1. Sc (10-10) contact to ML arsenene: ML-r2SCAN+rVV10 with HSE06 band edges (remark: this method failed a lab check) barrier height ΦBn 1.4 eV
2. Al (100) contact to ML HfS2: ML-r2SCAN+rVV10 with HSE06 band edges (remark: this method failed a lab check) barrier height ΦBn 0.3 eV
3. Hf (0001) contact to ML Bi2Te3: ML-r2SCAN+rVV10 with HSE06 band edges (remark: this method failed a lab check) barrier height ΦBn -0.7 eV
4. In (001) contact to ML ZrS2: ML-r2SCAN+rVV10 with HSE06 band edges (remark: this method failed a lab check) barrier height ΦBn 0.3 eV
5. In (001) contact to ML h-BN: ML-r2SCAN+rVV10 with HSE06 band edges (remark: this method failed a lab check) barrier height ΦBn 2.6 eV
6. Nb2CS2 contact to ML SnSe: ML-r2SCAN+rVV10 with HSE06 band edges (remark: this method failed a lab check) barrier height ΦBn 1.6 eV
7. Ga (010) contact to ML MoTe2: ML-r2SCAN+rVV10 with HSE06 band edges (remark: this method failed a lab check) barrier height ΦBn 0.6 eV
8. NbC (100) contact to ML GaS: ML-r2SCAN+rVV10 with HSE06 band edges (remark: this method failed a lab check) barrier height ΦBn 0.3 eV
9. TiTe2 contact to ML Sb2Te3: ML-r2SCAN+rVV10 with HSE06 band edges (remark: this method failed a lab check) barrier height ΦBn 0.4 eV
10. monolayer SnSe2 on Rh(110): ML-r2SCAN+rVV10 with HSE06 band edges (remark: this method failed a lab check) barrier height ΦBn 0.3 eV
11. TaN (100) contact to ML MoSSe (S side down): ML-r2SCAN+rVV10 with HSE06 band edges (remark: this method failed a lab check) barrier height ΦBn 0.4 eV
12. graphite contact to ML WS2: ML-r2SCAN+rVV10 with HSE06 band edges (remark: this method failed a lab check) barrier height ΦBn 0.7 eV
13. Au (110) contact to ML HfSe2: ML-r2SCAN+rVV10 with HSE06 band edges (remark: this method failed a lab check) barrier height ΦBn 0.2 eV
14. monolayer SnS2 on TaSe2: ML-r2SCAN+rVV10 with HSE06 band edges (remark: this method failed a lab check) barrier height ΦBn 0.7 eV
15. Mg (0001) contact to ML Sb2Te3: ML-r2SCAN+rVV10 with HSE06 band edges (remark: this method failed a lab check) barrier height ΦBn -0.4 eV
16. monolayer arsenene on Bi(01-12): ML-r2SCAN+rVV10 with HSE06 band edges (remark: this method failed a lab check) barrier height ΦBn 0.7 eV
17. monolayer GaSe on AuAl2(111): ML-r2SCAN+rVV10 with HSE06 band edges (remark: this method failed a lab check) barrier height ΦBn 0.7 eV
18. Zn (0001) contact to ML WSSe (S side down): ML-r2SCAN+rVV10 with HSE06 band edges (remark: this method failed a lab check) barrier height ΦBn 0.4 eV
19. Ag (100) contact to ML WSSe (S side down): ML-r2SCAN+rVV10 with HSE06 band edges (remark: this method failed a lab check) barrier height ΦBn 0.4 eV
20. Pt (100) contact to ML BiOI: ML-r2SCAN+rVV10 with HSE06 band edges (remark: this method failed a lab check) barrier height ΦBn -0.2 eV
21. monolayer phosphorene on Pt(110): ML-r2SCAN+rVV10 with HSE06 band edges (remark: this method failed a lab check) barrier height ΦBn 0.4 eV
22. Ni (100) contact to ML MoTe2: ML-r2SCAN+rVV10 with HSE06 band edges (remark: this method failed a lab check) barrier height ΦBn 0.7 eV
23. ZrN (100) contact to ML MoTe2: ML-r2SCAN+rVV10 with HSE06 band edges (remark: this method failed a lab check) barrier height ΦBn 0.4 eV
24. graphite contact to ML PdSe2: ML-r2SCAN+rVV10 with HSE06 band edges (remark: this method failed a lab check) barrier height ΦBn 1.0 eV